Surrogate-model predictions for real and hypothetical materials.

With ML-r²SCAN+rVV10, we obtain for the CsCuS₃Te(221) surface (P2₁3, #198) a surface energy of 0.27 J/m². Calculations on Ni₃Rh₄Y (R3̄m, #166) with ML-DFT-r2SCAN yield a formation energy of -0.22 eV per atom. With ML-r²SCAN+rVV10, we obtain for amorphous Se₈₈S₇Ag₃Sn₂ (remark: a learned potential made the glass) a density of 4.31 g/cm³. With an ML model of a dielectric-dependent hybrid with spin–orbit coupling, we obtain for a β-In₀.₅Al₀.₅GaO₃/β-Ga₂O₃ heterostructure on a (2̄01) β-Ga₂O₃ substrate (remark: this method failed a lab check) a hole barrier from the first layer into the second of 0.40 eV. Calculations on Br₈Ca₂PbSr (C2/m, #12) with ML-r²SCAN+rVV10 yield an electron effective mass of 1.03 electron masses. With ML-HSE06 on a learned potential's paths, we obtain for Zn migration by the interstitial mechanism in HfMgZn2CdS6 (Pm) (charge: 1, path: the easiest) a migration barrier of 0.70 eV. Calculations on CuLa₂Te₄ (P2₁/m, #11) with ML-DFT-HSE06 yield an estimated band gap of 0.00 eV. With ML-DFT-r2SCAN, we obtain for Bi₄CaGaO₈ (P4/mmm, #123) an estimated band gap of 0.00 eV.